Estimates, from a fitted model

Columns: ML-estimated band gap [eV]; ML-estimated formation energy [eV/atom]; ML-estimated thermal conductivity [W/(m K)]
BaAg2Se2, 1.63, -1.0, 0.64
Mn0.75Fe0.25Cl2, 4.03, -1.5, 1.93
CdSe3W, 0.94, -0.54, 2.20
CaNb2Fe3Au9O24, 1.68, -1.1, 3.27
MoSe1.98S0.02, 1.46, -0.80, 27.6
Sr2YInS5, 3.00, -2.0, 1.18
KRbLiLaS3, 3.48, -1.8, 0.99
Sr2SiS4, 3.87, -1.8, 1.25
NaAg3PtSe4, 0.92, -0.35, 0.333
Li1.9Cd0.1Mn2O7, 1.38, -1.5, 2.64
TaCoS0.5Te1.5, 0.20, -0.51, 2.28
Cd4BiAl0.06B2.94O10, 3.06, -1.9, 1.74
Mn0.52Zn0.48SiN2, 3.77, -1.0, 11.3
EuBe0.16Mg1.84Bi2, 0.23, -0.65, 3.27
BaLa2Y2O7, 5.15, -3.7, 1.57
Na2MnGe2S1.2Se4.8 (I4/mcm, #140), 2.02, -0.75, 0.97
CaDy2Se4, 2.25, -2.1, 1.76
GaAs0.63P0.37, 1.87, -0.46, 17.5
ZnBi2Te2.92Se1.08, 0.44, -0.34, 0.67
C11H10O1.94S0.06 (P-1, #2), 2.17, -0.07, 3.80
Tl4HgSe2.94S0.06O, 1.00, -0.38, 0.349
Dy3Bi(SO)3, 1.81, -2.6, 1.43
YPSe2O8, 5.35, -2.1, 1.92
K2NbAgS3O, 2.74, -1.4, 0.74
Cd(HS)2, 3.64, -0.39, 2.95
Al1.98Sc0.02SiO5 (P-1, #2), 8.58, -3.4, 10.9
NdNiS3, 0.66, -1.4, 2.04
Na2ZnGeS4, 3.22, -1.0, 1.60
CsInSn2O6, 3.26, -2.0, 4.28
Li2Cd3Se4S12, 2.28, -0.42, 0.95
NaAlCu6Se3O11, 2.52, -1.2, 1.10
Al4SnSe7, 2.94, -1.0, 1.09